According to ML-r2SCAN+U, the (11-20) surface of HGaO2 in R-3m has an ionization energy of 7.0 eV.
At the ML-r2SCAN+rVV10 level, monoclinic Cs₂BeI₄ in No. 11 shows an incompressibility of 12 GPa.